Estimated by a model fitted to DFT

Task: estimate the ML-hybrid DFT (HSE06) result for Vac<sub>O</sub>-C<sub>O</sub> in wurtzite ZnO (#186) (remark: shallow levels aren't counted).
Answer: donor level (+1/0) above E<sub>v</sub> 1.98 eV

Q: What does surrogate hybrid DFT (HSE06) give for P<sub>In</sub>-Mo<sub>In</sub> in zinc-blende InP (remark: shallow levels aren't counted)?
A: The donor level (+1/0) above E<sub>v</sub> is 1.16 eV.

Q: What does estimated hybrid DFT (HSE06) give for B on Al's site next to Ga on Al's site in θ-Al2O3 (C2/m) (remark: shallow levels aren't counted)?
A: The donor level (+1/0) above E<sub>v</sub> is 0.59 eV.

Task: estimate the ML-estimated hybrid DFT (HSE06) result for Cr<sub>i</sub>-Pd<sub>Si</sub> in c-Si (remark: shallow levels aren't counted).
Answer: donor level (+1/0) above E<sub>v</sub> 0.36 eV

Q: What does ML-hybrid DFT (HSE06) give for Ti<sub>Hf</sub>-Ca<sub>Hf</sub> in polar orthorhombic HfO<sub>2</sub> (#29) (remark: shallow levels aren't counted)?
A: The donor level (+1/0) above E<sub>v</sub> is 0.53 eV.

Q: What does surrogate hybrid DFT (HSE06) give for Sr<sub>Ga</sub>-C<sub>N</sub> in wurtzite GaN (remark: shallow levels aren't counted)?
A: The transition level (+4/+2) above E<sub>v</sub> is 0.56 eV.

Task: estimate the estimated hybrid DFT (HSE06) result for Bi<sub>C</sub>-Be<sub>Si</sub> in 4H-SiC (remark: shallow levels aren't counted).
Answer: double donor level (+2/+1) above E<sub>v</sub> 0.16 eV

Task: estimate the estimated hybrid DFT (HSE06) result for Y on Hf's site next to Zn on Hf's site in HfZrO4 (Pc) (an ordered alloy) (remark: shallow levels aren't counted).
Answer: transition level (-1/-3) above E<sub>v</sub> 1.5 eV

Task: estimate the estimated hybrid DFT (HSE06) result for F<sub>i</sub>-Al<sub>C</sub> in cubic diamond (C) (remark: shallow levels aren't counted).
Answer: acceptor ionization energy (0/-1) 1.68 eV

Q: What does estimated hybrid DFT (HSE06) give for P<sub>Se</sub>-P<sub>Se</sub> in 2H-WSe<sub>2</sub> (remark: shallow levels aren't counted)?
A: The double acceptor level (-1/-2) above E<sub>v</sub> is 0.53 eV.

Task: estimate the ML-predicted hybrid DFT (HSE06) result for H<sub>i</sub>-H<sub>i</sub> in rutile GeO<sub>2</sub> (remark: shallow levels aren't counted).
Answer: transition level (+2/0) above E<sub>v</sub> 3.52 eV

Q: What does ML-predicted hybrid DFT (HSE06) give for N<sub>i</sub>-Sc<sub>Ga</sub> in ZnGaInO<sub>4</sub> (#10) (atomically ordered alloy) (remark: shallow levels aren't counted)?
A: The acceptor ionization energy (0/-1) is 2.21 eV.

Task: estimate the surrogate hybrid DFT (HSE06) result for As on O's site next to F on O's site in bixbyite In2O3 (Ia-3) (remark: shallow levels aren't counted).
Answer: transition level (+4/+2) above E<sub>v</sub> 1.28 eV

Task: estimate the ML-estimated hybrid DFT (HSE06) result for Fe<sub>i</sub>-Vac<sub>O</sub> in cassiterite (SnO<sub>2</sub>) (remark: shallow levels aren't counted).
Answer: transition level (+5/+4) above E<sub>v</sub> 0.14 eV

Q: What does ML-predicted hybrid DFT (HSE06) give for Y on Zn's site next to a vacancy of S in zinc-blende ZnS (F-43m) (remark: shallow levels aren't counted)?
A: The donor level (+1/0) above E<sub>v</sub> is 2.39 eV.

Q: What does estimated hybrid DFT (HSE06) give for F on O's site next to interstitial K in α-quartz SiO2 (P3221) (remark: shallow levels aren't counted)?
A: The transition level (+2/0) above E<sub>v</sub> is 3.86 eV.

Q: What does ML-estimated hybrid DFT (HSE06) give for Co<sub>i</sub>-Ga<sub>Al</sub> in 2H-AlN (remark: shallow levels aren't counted)?
A: The acceptor ionization energy (0/-1) is 5.04 eV.

Task: estimate the ML-predicted hybrid DFT (HSE06) result for N on O's site next to interstitial C in cubic Sc2O3 (Ia-3) (remark: shallow levels aren't counted).
Answer: transition level (+3/+1) above E<sub>v</sub> 2.79 eV

Q: What does ML-hybrid DFT (HSE06) give for Vac<sub>F</sub>-Y<sub>Ca</sub> in CaF<sub>2</sub> (#225) (remark: shallow levels aren't counted)?
A: The double donor level (+2/+1) above E<sub>v</sub> is 6.73 eV.

Task: estimate the ML-hybrid DFT (HSE06) result for Li<sub>i</sub>-N<sub>O</sub> in monoclinic ZrO<sub>2</sub> (#14) (remark: shallow levels aren't counted).
Answer: transition level (+6/+5) above E<sub>v</sub> 0.91 eV

Task: estimate the ML-estimated hybrid DFT (HSE06) result for P<sub>Sn</sub>-F<sub>O</sub> in tetragonal SnO (remark: shallow levels aren't counted).
Answer: transition level (+2/0) above E<sub>v</sub> 0.27 eV

Task: estimate the surrogate hybrid DFT (HSE06) result for F<sub>O</sub>-As<sub>O</sub> in cubic Y<sub>2</sub>O<sub>3</sub> (#206) (remark: shallow levels aren't counted).
Answer: donor level (+1/0) above E<sub>v</sub> 2.42 eV

Q: What does surrogate hybrid DFT (HSE06) give for Co<sub>i</sub>-Mo<sub>Ga</sub> in zinc-blende GaP (#216) (remark: shallow levels aren't counted)?
A: The double donor level (+2/+1) above E<sub>v</sub> is 0.61 eV.

Q: What does ML-estimated hybrid DFT (HSE06) give for Al on Ga's site next to Br on As's site in zinc-blende GaAs (remark: shallow levels aren't counted)?
A: The transition level (+2/0) above E<sub>v</sub> is 0.98 eV.

Task: estimate the ML-hybrid DFT (HSE06) result for Al on Mo's site next to Y on Mo's site in 2H-MoS2 (P63/mmc) (remark: shallow levels aren't counted).
Answer: triple acceptor level (-2/-3) above E<sub>v</sub> 0.94 eV

Q: What does estimated hybrid DFT (HSE06) give for Fe on Be's site next to Y on Be's site in wurtzite BeO (P63mc) (remark: shallow levels aren't counted)?
A: The triple acceptor level (-2/-3) above E<sub>v</sub> is 9.02 eV.